Estimates for ideal, clean interfaces

estimated r2SCAN+rVV10 gives the cubic LaCd(100)/cubic PtP2(100) interface (remark: this method failed a lab check: work of separation) a work of separation of 3.23 J/m².